Surrogate-model predictions (not calculations)

Formula	Functional	Remark	Work of separation [J/m²]
Zr(0001) on TaN(10−10) (tungsten carbide structure)	ML-r2SCAN+rVV10	this method failed a lab check	4.02
CuPd(110) on LiF(110) (rock salt structure)	ML-r2SCAN+rVV10	this method failed a lab check	0.64
NiAl (110) on top of Al₂SiO₅ (101)	ML-r2SCAN+rVV10	this method failed a lab check	0.75
La(001) on IrSi(011) (MnP structure)	ML-r2SCAN+rVV10	this method failed a lab check	3.36